* Sr3Pd26Au13 [P-3m1]: ML-r²SCAN crystal binding energy relative to isolated atoms 3.96 eV atom⁻¹
* CaGeSe [Pca21]: ML-r2SCAN+rVV10 crystal binding energy relative to isolated atoms 4.19 eV atom⁻¹
* KFeLaWO6 [F-43m]: ML-r²SCAN crystal binding energy relative to isolated atoms 5.98 eV atom⁻¹
* CaIn2S4 [P4_122]: ML-r²SCAN crystal binding energy relative to isolated atoms 3.88 eV atom⁻¹